Estimates, from a fitted model

Columns: ML-estimated average volume per atom [Å³]; ML-estimated Debye temperature [K]; ML-estimated polycrystalline shear modulus [GPa]; ML-estimated incompressibility [gigapascals]
Cu2GaCS4 | 18.28, 310, 26.9, 68
Cs3 F5 H2 O5 S1 Zr1 | 17.64, 200, 10.0, 22
Mn0.24Cu2.76Pd0.02N | 12.62, 290, 39.0, 130
Ba1 Cd1 Ce2 S5 | 25.2, 260, 29.4, 60
Ba2 Cl1 H3 O3 (space group #62) | 15.88, 240, 15.0, 33
Nb2 O15 Tb2 Ti2 Y2 | 12.33, 480, 71, 150
ordered Ca0.5Sr0.5F2 | 14.88, 420, 36.7, 73
Ba2 Bi1 Mo1 O6 | 15.66, 310, 44.1, 100
BBr5CH3NSi | 21.5, 150, 5.2, 10
Cs1 Eu1 Pr1 Te3 | 40.6, 140, 13.2, 23
Na3BSb2 (space group C2/c) | 28.2, 190, 9.8, 19
C2 O7 Tm2 | 11.41, 430, 53, 120
Al9 Ni2 Rb1 | 18.28, 420, 44.9, 74
Ag16 Fe3 K6 S16 | 22.2, 190, 14.4, 41
CaErAgTe3 | 29.2, 180, 20.5, 41
Co1 H2 O7 S1 Te1 | 11.50, 350, 25.2, 43